Approximate values: calculated results with some random noise added.

System: Hf_Si–Liᵢ in α-quartz SiO₂ (remark: the host may rearrange around Hf_Si–Li_i(-1); the host may rearrange around Li_i(-1)); functional: approximate HSE06 hybrid DFT; E_bind (Hf_Si× + Liᵢ′ -> (Hf_Si-Liᵢ)′, energy cost of separating the pair): about 1.3 eV.
Result for Zn on Ga's site next to interstitial H in zinc-blende GaSb (F-43m), approximate HSE06 hybrid DFT level, E_bind (E_F at midgap, energy cost of separating the pair): 0.41 eV.
For a system consisting of Mg on Hf's site next to Ti on Hf's site in HfO2 (Pca21), the approximate r2SCAN meta-GGA E_bind (Mg_Hf′′ + Ti_Hf′ -> (Mg_Hf-Ti_Hf)′′′, energy cost of separating the pair) is 0.2 eV.
For Li_Zn–S_O in ZnO (remark: Li_Zn probably holds its hole too weakly here; the host may rearrange around S_O(+2)), the E_bind (Li_Zn′ + S_O•• -> (Li_Zn-S_O)•, energy cost of separating the pair) expected from approximate PBE0 is about 2.0 eV.
Going by approximate HSE06 hybrid DFT, the E_bind (E_F at the CBM, energy cost of separating the pair) for B on C's site next to Be on Si's site in 4H-SiC (P63mc) (remark: B_C–Be_Si can rearrange into a lower defect) should be -1.3 eV.
Note on Ti on In's site next to interstitial H in bixbyite In2O3 (Ia-3): E_bind (Ti_In• + Hᵢ• -> (Ti_In-Hᵢ)••, energy cost of separating the pair) with approximate HSE06 hybrid DFT is about -0.45 eV.
[approximate PBE0] The E_bind (B_Al× + Be_Al× -> (B_Al-Be_Al)×, energy cost of separating the pair) for B_Al–Be_Al in AlN is about 0.6 eV.
Going by approximate PBE0, the E_bind (C_O× + C_O× -> (C_O-C_O)×, energy cost of separating the pair) for C_O–C_O in alpha-Al₂O₃ (remark: a level of C_O–C_O may be missing) should be about 3.9 eV.
The E_bind (E_F at the CBM, energy cost of separating the pair) for F_O–N_O in quartz-type GeO₂ (remark: F_O–N_O(0) has rearranged away from the named sites), according to approximate HSE06 hybrid DFT, is about 0.91 eV.
The approximate HSE06 hybrid DFT E_bind (Ta_Zr• + V_O× -> (Ta_Zr-V_O)•, energy cost of separating the pair) for Ta on Zr's site next to a vacancy of O in monoclinic ZrO2 (P21/c) is 0.54 eV.
